crystal & space group & method & bulk elastic modulus [GPa] \\
\hline
Mn$_{2}$TlReMoWO$_{12}$ & #19 & ML-r2SCAN & 39.7 \\
Ba$_{6}$CuS$_{5}$ & #164 & ML-PBEsol & 40.3 \\
TaCoZn2 & F-43m & ML-r2SCAN & 169 \\
H$_{3}$C$_{3}$S$_{2}$Br$_{3}$N$_{3}$ & #10 & ML-r2SCAN+rVV10 & 14.4 \\
C$_{9}$H$_{9}$ClO$_{3}$ & #4 & ML-r2SCAN+rVV10 & 12.6 \\
Tb$_{10}$Ir$_{4}$Pt$_{6}$W$_{5}$ & #4 & ML-r2SCAN & 144 \\
LiTaFe$_{2}$Si$_{2}$ & #162 & ML-r2SCAN & 118 \\
CuZn$_{2}$TeO$_{6}$ & #1 & ML-r2SCAN & 144 \\
BaY2ZrSi2S10 & P-1 & ML-r2SCAN+rVV10 & 41.7 \\
BaSr$_{2}$LaPd & #123 & ML-r2SCAN & 21.8 \\
Pd$_{7}$Ga & #15 & ML-r2SCAN & 179 \\
La$_{4}$CuMo$_{3}$WAu$_{3}$ & #44 & ML-r2SCAN & 96 \\